melt-quenched amorphous In–Ge–Se (10 at.% In, 7 at.% Ge and 83 at.% Se) by ML-r2SCAN (remark: a learned potential made the glass) → static dielectric constant 11.4
amorphous Hf81Sc14Ta5 oxide by ML-r2SCAN (remark: a learned potential made the glass) → static dielectric constant 19.5
melt-quenched amorphous In0.66Ge0.28Zr0.06Ox by ML-r2SCAN (remark: a learned potential made the glass) → static dielectric constant 14.5
amorphous Bi52Se48 by ML-r2SCAN (remark: a learned potential made the glass) → static dielectric constant 32.5
melt-quenched amorphous Al0.69Si0.21Ti0.1Ox by ML-r2SCAN (remark: a learned potential made the glass) → static dielectric constant 8.4
amorphous Si30Ag18Ga5S47 by ML-r2SCAN (remark: a learned potential made the glass) → static dielectric constant 11.6
amorphous Hf63Zr28Si9 oxide by ML-r2SCAN (remark: a learned potential made the glass) → static dielectric constant 18.8
amorphous Si66Ta34 oxide by ML-r2SCAN (remark: a learned potential made the glass) → static dielectric constant 6.89